Task: estimate the ML-r²SCAN result for barium tin tetrafluoride (BaSnF4) (R-3m).
Answer: effective hole mass 4.2 m_e

Q: What does ML-r²SCAN give for YGaCuBiCl6 (C2)?
A: The effective hole mass is 4.9 m_e.

Q: What does ML-r2SCAN+rVV10 give for RbPaSeS2 (P4/mmm)?
A: The effective hole mass is 0.51 m_e.

Q: What does ML-r2SCAN+rVV10 give for the yttrium aluminum selenide YAlSe3 (Cm)?
A: The effective hole mass is 0.91 m_e.